Estimated by a model fitted to DFT

| formula | theory | remark | result |
|---|---|---|---|
| R-3m RbTmS2(0001) on P-62m CaAgP(10-10) | surrogate r²SCAN+rVV10 | - | work of interfacial separation 1.12 J/m2 |
| P4/mmm MnPd(001) on P63/mmc Pt2B(0001) | surrogate r²SCAN+rVV10 | - | work of interfacial separation 3.81 J/m2 |
| VNi3(112) on top of BP(110) | surrogate r²SCAN+rVV10 | this method failed a lab check: work of separation | work of interfacial separation 3.6 J/m2 |
| interface between Mg(0001) and Mo2N(100) | surrogate r²SCAN+rVV10 | this method has passed no lab check, and failed one on pairs that react | work of separation (WoS) 2.33 J/m2 |
| V3Sb(110) on top of PtSn(10-10) | surrogate r²SCAN+rVV10 | - | work of interfacial separation 3.86 J/m2 |
| Fm-3m YH2(111) on Fm-3m Cs2PbCl6(111) | surrogate r²SCAN+rVV10 | this method failed a lab check: work of separation | work of interfacial separation 2.29 J/m2 |
| P6322 Ni3N(0001) on F-43m GaP(111)A | surrogate r²SCAN+rVV10 | this method failed a lab check: work of separation | work of interfacial separation 2.82 J/m2 |
| P4/nmm Ta2Se(001) on Pna21 CdP2(100) | surrogate r²SCAN+rVV10 | this method failed a lab check: work of separation | work of interfacial separation 0.41 J/m2 |
| Ti3AlC2(0001) on top of WS2(0001) | surrogate r²SCAN+rVV10 | this method failed a lab check: work of separation | work of interfacial separation 2.42 J/m2 |
| BaGeF6(01-12) on top of Sr3SiO(100) | surrogate r²SCAN+rVV10 | - | work of interfacial separation 1.18 J/m2 |
| ThIr5(0001) on top of Al(111) | surrogate r²SCAN+rVV10 | - | work of interfacial separation 5.24 J/m2 |
| hexagonal CdS(0001)A on top of Nd2O2S(0001) | surrogate r²SCAN+rVV10 | - | work of interfacial separation 0.7 J/m2 |